Surrogate-model predictions for real and hypothetical materials.

* AgBCl4 in P-42c, no. 112: ML-r²SCAN+rVV10 shifted to the HSE06 gap direct absorption coefficient at 589 nm 0.0 per μm